Learned estimates of DFT results for possibly hypothetical materials (not calculations)

ML-r2SCAN predicts that the (Te_Ti + Ti_Te) defect complex in Ti₄VTe₈ (C2/m, monoclinic) (charge: 0) has an antisite pair formation energy (nearby sites) of 4.46 eV. ML-r²SCAN+rVV10 gives the (Te_Cd + Cd_Te) defect complex in Hg₂CdTe₂S (Cc, monoclinic) (charge: 0) an antisite pair formation energy (nearby sites) of 2.52 eV. ML-r2SCAN gives the (Ir_Fe + Fe_Ir) defect complex in Fe₂Ni₂Ir (C2, monoclinic) (charge: 0) an antisite pair formation energy (nearby sites) of -0.04 eV. ML-r2SCAN gives the (Al_Y + Y_Al) defect complex in Y₃Al (P6₃/mmc, hexagonal) (charge: 0) an antisite pair formation energy (nearby sites) of 1.65 eV. ML-r2SCAN predicts that the (B_Sr + Sr_B) defect complex in Sr₂B₂O₂Se₃ (P1̄, triclinic) (charge: 0) has an antisite pair formation energy (nearby sites) of 4.87 eV. ML-r2SCAN predicts that O and S on each other's sites in TbOS (Cm) (charge: 0) has an antisite pair formation energy (nearby sites) of 3.38 eV. ML-r2SCAN gives the (C_Al + Al_C) defect complex in YAlC (Cmcm, orthorhombic) (charge: 0) an antisite pair formation energy (nearby sites) of 5.00 eV. ML-r2SCAN predicts that the interchange of one Co atom and one V atom in VCoSi₃ (Cmcm, orthorhombic) (charge: 0) has an antisite pair formation energy (nearby sites) of 2.11 eV. ML-r²SCAN+rVV10 gives the (Cd_Zn + Zn_Cd) defect complex in CdZn₃S₄ (P4̄3m, cubic) (charge: 0) an antisite pair formation energy (nearby sites) of -0.09 eV. ML-r2SCAN gives the (B_Si + Si_B) defect complex in Re₅SiB₂ (I4/mcm, tetragonal) (charge: 0) an antisite pair formation energy (nearby sites) of 1.62 eV. ML-r2SCAN gives the (O_Se + Se_O) defect complex in Bi₂O₂Se (Pnnm, orthorhombic) (charge: 0) an antisite pair formation energy (nearby sites) of 2.99 eV. ML-r2SCAN predicts that Zn and Be on each other's sites in ZnAu9Be2 (P4/mmm) (charge: 0) has an antisite pair formation energy (nearby sites) of -0.21 eV. ML-r2SCAN gives the (Al_Si + Si_Al) defect complex in Al₂SiO₅ (P2₁/c, monoclinic) (charge: 0) an antisite pair formation energy (nearby sites) of 1.45 eV. ML-r2SCAN predicts that the interchange of one V atom and one Zn atom in Sr₃ZnV₂O₉ (P3̄m1, trigonal) (charge: 0) has an antisite pair formation energy (nearby sites) of 1.37 eV. ML-r2SCAN predicts that the (Mn_Ni + Ni_Mn) defect complex in NiMn₇ (Fm3̄m, cubic) (charge: 0) has an antisite pair formation energy (nearby sites) of 0.16 eV. ML-r2SCAN predicts that the (Si_Sn + Sn_Si) defect complex in Sn₇SiO₁₆ (Immm, orthorhombic) (charge: 0) has an antisite pair formation energy (nearby sites) of 0.43 eV.